Estimated by a model fitted to DFT

Al3Sc(111) on CaSnO3(001) (orthorhombic perovskite structure) / estimated r²SCAN+rVV10 (remark: this method failed a lab check: a work of adhesion's change between two substrates) / interfacial work of separation: 2.6 J/m^2
P-31c Ti6O(0001) on Fd-3m HfMo2(111) / estimated r²SCAN+rVV10 / interfacial work of separation: 5.83 J/m^2